Predictions of a model fitted to DFT for possibly hypothetical materials

We ran ML-r2SCAN on Ca5GeP2 in P212121 and found that its band gap E$_{g}$ neglecting spin-orbit coupling (r2SCAN) is 0.83 eV.

When ordered Mg$_{0.25}$Cd$_{0.5}$Zn$_{0.25}$Se in No. 73 is calculated with ML-r²SCAN+rVV10 shifted to the HSE06 gap, the ideal PCE at 0.5 μm absorber thickness (direct transitions only) is 17.3 %.

When AgNi$_{12}$Sc$_{4}$Te$_{7}$ in No. 139 is calculated with ML-r2SCAN, the smallest principal plasma frequency is 0.94 eV.

We ran ML-r2SCAN on Ba$_{3}$CoC$_{3}$N$_{3}$ in No. 176 and found that its C$_{11}$ is 98 GPa.